Values estimated by a neural network for possibly hypothetical materials (not calculations):

| compound | symmetry | method | elastic anisotropy (universal index) |
|---|---|---|---|
| Pr₂Rh₃Si | No. 166 | ML-DFT-r2SCAN | 1.74 |
| MnCr5Ga6 | Immm | ML-DFT-r2SCAN | 1.12 |
| Mg2Pt2Zn3 | C2/m | ML-DFT-r2SCAN | 1.93 |
| ZrCo2Sb2 | C2/m | ML-DFT-r2SCAN | 0.49 |
| PbFeP | No. 189 | ML-DFT-r2SCAN | 1.18 |
| Hf₃Ti₃Cr₂O₁₂ | No. 173 | ML-DFT-r2SCAN | 0.102 |
| Ba₈Mg₂Fe₃H₂₆ | No. 160 | ML-DFT-r2SCAN | 0.139 |
| Rb3EuV2O8 | P-3m1 | ML-DFT-r2SCAN | 0.99 |
| TiMn₂Ni₆P₄ | No. 139 | ML-DFT-r2SCAN | 0.170 |
| MgW₂O₇ | No. 11 | ML-DFT-r2SCAN | 2.72 |
| NiMo₂O₅ | No. 100 | ML-r2SCAN+U | 0.99 |
| GaFe₈AgB₆Au₆ | No. 25 | ML-DFT-r2SCAN | 1.17 |
| RbCaZnAs₂F₁₈ | No. 148 | ML-DFT-r2SCAN | 1.68 |
| ZrHfZn₄ | No. 47 | ML-DFT-r2SCAN | 0.270 |
| Cr5Ir4In | Pm | ML-DFT-r2SCAN | 0.40 |
| Pd5Te4 | P21212 | ML-r2SCAN+rVV10 | 0.37 |
| Ru₃Ga | No. 12 | ML-DFT-r2SCAN | 0.267 |
| C₆H₇AtO₃ | No. 4 | ML-r2SCAN+rVV10 | 2.28 |
| CaLa₆Ni₄Sn | No. 55 | ML-DFT-r2SCAN | 0.49 |
| CaLaCuSeS₂ | No. 63 | ML-DFT-r2SCAN | 5.1 |
| Mg₂InHfO₆ | No. 146 | ML-DFT-r2SCAN | 0.114 |
| Zr5Zn | Cmmm | ML-DFT-r2SCAN | 1.44 |
| La₄PdGa₁₂ | No. 229 | ML-DFT-r2SCAN | 0.0242 |
| MgTa₂(P₂O₇)₃ | No. 14 | ML-DFT-r2SCAN | 1.28 |
| Sc₂MgNbN₄ | No. 10 | ML-DFT-r2SCAN | 0.036 |
| ScHfZn4 | Pmmm | ML-DFT-r2SCAN | 0.272 |
| WIrZn2 | I4/mmm | ML-DFT-r2SCAN | 1.95 |
| Al₂TaCo₃ | No. 123 | ML-DFT-r2SCAN | 0.261 |
| Sr₂ErHf₃NbO₁₂ | No. 9 | ML-DFT-r2SCAN | 0.090 |
| Sr₂CaCu₂Al₇ | No. 166 | ML-DFT-r2SCAN | 0.051 |
| Zr₃Mg₅ | No. 65 | ML-DFT-r2SCAN | 4.1 |
| SrRu₂Bi₂ | No. 139 | ML-DFT-r2SCAN | 0.94 |